# Surrogate-model predictions for materials that may not exist

When MgZn4Hg2Pt3S10 (R-3m) is calculated with ML-r2SCAN+rVV10, the directionally averaged lattice thermal conductivity κl at 300 K for a monoisotopic composition (Peierls–Boltzmann equation, r2SCAN) is 3.4 W m⁻¹ K⁻¹.

We ran ML-r2SCAN+U on Al3ZnMo4F20 (P-421m) (at 300 K) and found that its κL (isotopically pure) is 3.5 W m⁻¹ K⁻¹.

When Al2MgSnO6 (P21/c) (at 300 K) is calculated with ML-DFT (r2SCAN), the κL (isotopically pure) is 7.0 W m⁻¹ K⁻¹.

We ran ML-r2SCAN+rVV10 on CaBr2 (P-3m1, no. 164) and found that its directionally averaged lattice thermal conductivity κl at 300 K for a monoisotopic composition (Peierls–Boltzmann equation, r2SCAN) is 3.3 W m⁻¹ K⁻¹.

When InAgTeS4 (I-4, no. 82) (at 300 K) is calculated with ML-DFT (r2SCAN), the κL (isotopically pure) is 0.76 W m⁻¹ K⁻¹.

When Co8MnZn3O16 (P-4m2, no. 115) (at 300 K) is calculated with ML-r2SCAN+U, the κL (isotopically pure) is 44 W m⁻¹ K⁻¹.

When AgSiPSe (C2/c, no. 15) (at 300 K) is calculated with ML-r2SCAN+rVV10, the κL (isotopically pure) is 1.10 W m⁻¹ K⁻¹.

We ran ML-r2SCAN+rVV10 on HgMg7Ge16As16Br16 (R-3m, no. 166) (temperature: 300) and found that its directionally averaged lattice thermal conductivity κl at 300 K for a monoisotopic composition (Peierls–Boltzmann equation, r2SCAN) is 4.4 W m⁻¹ K⁻¹.

We ran ML-DFT (r2SCAN) on Ba3Ga3SbSi2O14 (P321) (at 300 K) and found that its κL (isotopically pure) is 3.03 W m⁻¹ K⁻¹.

When BeAl2Si34C36 (Cm) (temperature: 300) is calculated with ML-DFT (r2SCAN), the directionally averaged lattice thermal conductivity κl at 300 K for a monoisotopic composition (Peierls–Boltzmann equation, r2SCAN) is 249 W m⁻¹ K⁻¹.

We ran ML-r2SCAN+U on Co3Cu2O8 (P-1, no. 2) (at 300 K) and found that its κL (isotopically pure) is 27.0 W m⁻¹ K⁻¹.

When AuCsCl3 (I4/mmm, no. 139) (at 300 K) is calculated with ML-r2SCAN+rVV10, the κL (isotopically pure) is 0.55 W m⁻¹ K⁻¹.

We ran ML-DFT (r2SCAN) on La2TeBr4 (R-3m) (at 300 K) and found that its κL (isotopically pure) is 1.18 W m⁻¹ K⁻¹.

When HgCr4Zn3H5F15 (P2_1/c, no. 14) (at 300 K) is calculated with ML-r2SCAN+U, the κL (isotopically pure) is 1.95 W m⁻¹ K⁻¹.

When NbCu3SeTe3 (R3m, no. 160) (at 300 K) is calculated with ML-DFT (r2SCAN), the κL (isotopically pure) is 5.2 W m⁻¹ K⁻¹.

We ran ML-DFT (r2SCAN) on Mo2SnZrO8 (Pbcn, no. 60) and found that its directionally averaged lattice thermal conductivity κl at 300 K for a monoisotopic composition (Peierls–Boltzmann equation, r2SCAN) is 2.77 W m⁻¹ K⁻¹.

We ran ML-DFT (r2SCAN) on PbTl2Rb2O6 (C2/m, no. 12) (at 300 K) and found that its κL (isotopically pure) is 2.78 W m⁻¹ K⁻¹.

When PbMgNd2O6 (P2_1/c, no. 14) is calculated with ML-DFT (r2SCAN), the directionally averaged lattice thermal conductivity κl at 300 K for a monoisotopic composition (Peierls–Boltzmann equation, r2SCAN) is 3.8 W m⁻¹ K⁻¹.

We ran ML-r2SCAN+rVV10 on Tm4Mg3Fe12Se3S18 (I-4) (at 300 K) and found that its κL (isotopically pure) is 2.12 W m⁻¹ K⁻¹.

When TaSr2Na3O6 (Fddd, no. 70) (at 300 K) is calculated with ML-DFT (r2SCAN), the κL (isotopically pure) is 3.01 W m⁻¹ K⁻¹.

We ran ML-DFT (r2SCAN) on Ga2CaSrGeO7 (Ama2, no. 40) (at 300 K) and found that its κL (isotopically pure) is 1.73 W m⁻¹ K⁻¹.

When InMn2SbO6 (P1, no. 1) (at 300 K) is calculated with ML-r2SCAN+U, the κL (isotopically pure) is 5.9 W m⁻¹ K⁻¹.

We ran ML-r2SCAN+rVV10 on NbF4 (C2/m, no. 12) (at 300 K) and found that its κL (isotopically pure) is 3.5 W m⁻¹ K⁻¹.

We ran ML-DFT (r2SCAN) on Ba2TeO5 (C2/c, no. 15) (at 300 K) and found that its κL (isotopically pure) is 1.72 W m⁻¹ K⁻¹.